Approximate values: calculated results with some random noise added.

Within approximate HSE06, the binding energy for neutral pair from neutral constituents (energy cost of separating the pair) for the complex formed by Sr replacing Hf and a Li interstitial (Sr_Hf–Li_i) in monoclinic HfO2 (#14) (remark: the host may rearrange around Sr_Hf(0)) comes to 4.03 eV.
If approximate HSE06 is used for the complex formed by C replacing B and Si replacing B (C_B–Si_B) in h-BN, the resulting binding energy for neutral pair from neutral constituents (energy cost of separating the pair) is about 0.65 eV.
For the complex formed by Si replacing Hf and a Li interstitial (Si_Hf–Li_i) in monoclinic HfO2 (#14), we find the approximate HSE06 binding energy for neutral pair from neutral constituents (energy cost of separating the pair) to be 2.0 eV.
Our approximate HSE06 estimate of the binding energy for neutral pair from neutral constituents (energy cost of separating the pair) for C on Si's site next to interstitial N in diamond cubic Si (Fd-3m) is 0.98 eV.
Within the approximate HSE06 approximation, the binding energy for neutral pair from neutral constituents (energy cost of separating the pair) for O on N's site next to O on N's site in β-Si3N4 (P63/m) (remark: the host may rearrange around O_N(0)) takes the value about 1.46 eV.
